| formula | theory | remark | result |
|---|---|---|---|
| a-Hf-Y-Zr-O (cation ratio Hf:Y:Zr = 71:22:7) | ML-r²SCAN+rVV10 | a learned potential made the glass | Young's modulus 141 GPa |
| GaAs/Si0.125Ge0.875 on GaAs(001) | ML-HSE06 + spin-orbit coupling | this method failed a lab check | valence band offset of GaAs with respect to Si0.125Ge0.875 -0.47 eV |